# Values estimated by a neural network for possibly hypothetical materials (not calculations)

* Ag$_{2}$GaHoSe$_{2}$Te$_{2}$ [Pc]: ML-DFT-r2SCAN r2SCAN-BTE orientationally averaged lattice thermal conductivity at 300 K in the isotopically pure limit 0.49 W m-1 K-1
* CuP$_{6}$Si$_{32}$Sn$_{24}$Ta [P1]: ML-DFT-r2SCAN K$_{0}$ 67 GPa
* film of crystalline Ir on HfSiO$_{4}$, with 2 interfacial O atoms per nm²: ML-DFT-r2SCAN (remark: a learned potential made the glass) unrelaxed interfacial separation energy per unit area 0.93 J/m²
* NbS$_{14}$Sc$_{7}$(0001) surface [P$\bar{3}$]: ML-DFT-r2SCAN surface energy γ 0.32 J/m²